ML estimates for possibly hypothetical materials (not first-principles results).

With ML-r²SCAN+rVV10 with HSE06 band edges, we obtain for ZrO₂(001) (baddeleyite type) covered by AgMg(110) an electron injection barrier of 0.8 eV.
Calculations on W(110) on KBr(110) (rock salt structure) with ML-r²SCAN+rVV10 with HSE06 band edges yield an electron injection barrier of 1.7 eV.
With ML-r²SCAN+rVV10 with HSE06 band edges, we obtain for K2NiF4-structured Sr₂TiO₄(001) covered by Ni(001) an electron injection barrier of 0.6 eV.
Calculations on C(111) (diamond type) covered by Fe(110) with ML-r²SCAN+rVV10 with HSE06 band edges yield an electron injection barrier of 3.9 eV.
Calculations on ZrO₂(101) (tetragonal zirconia type) covered by Bi(0001) with ML-r²SCAN+rVV10 with HSE06 band edges yield an electron injection barrier of 1.7 eV.
With ML-r²SCAN+rVV10 with HSE06 band edges, we obtain for Sr-terminated orthorhombic perovskite-structured SrZrO₃(101) covered by Al(111) an electron injection barrier of 0.9 eV.
Calculations on lithiophosphate-structured Li₃PO₄(010) covered by Re(0001) with ML-r²SCAN+rVV10 with HSE06 band edges yield an electron injection barrier of 4.1 eV.
Calculations on Zn(0001) on CaZrO3(001) (orthorhombic perovskite structure) with ML-r²SCAN+rVV10 with HSE06 band edges yield an electron injection barrier of 1.7 eV.
Calculations on orthorhombic perovskite-structured LaScO₃(001) covered by Al(111) with ML-r²SCAN+rVV10 with HSE06 band edges yield an electron injection barrier of 1.7 eV.
With ML-r²SCAN+rVV10 with HSE06 band edges, we obtain for scheelite-structured PbWO₄(001) covered by Mo(110) an electron injection barrier of 1.4 eV.
Calculations on W(110) on ZnTiO3(10−14) (ilmenite structure) with ML-r²SCAN+rVV10 with HSE06 band edges yield an electron injection barrier of 1.2 eV.
With ML-r²SCAN+rVV10 with HSE06 band edges, we obtain for ZrO₂(001) (tetragonal zirconia type) covered by K(110) an electron injection barrier of 0.5 eV.
With ML-r²SCAN+rVV10 with HSE06 band edges, we obtain for SiO₂(100) (rutile type) covered by CoAl(110) an electron injection barrier of 2.8 eV.
Calculations on monoclinic tungsten trioxide-structured WO₃(1̄01) covered by Fe(110) with ML-r²SCAN+rVV10 with HSE06 band edges yield an electron injection barrier of -0.1 eV.
With ML-r²SCAN+rVV10 with HSE06 band edges, we obtain for Li-terminated γ-LiAlO2-structured LiAlO₂(101) covered by Pd(001) an electron injection barrier of 3.2 eV.
With ML-r²SCAN+rVV10 with HSE06 band edges, we obtain for rhombohedral perovskite-structured LaAlO₃(101̄0) covered by Ga(010) an electron injection barrier of 1.7 eV.